At the ML-r2SCAN meta-GGA level, the LiAl6Si(01-12) surface in R-3m, rhombohedral shows a work function of 3.98 eV.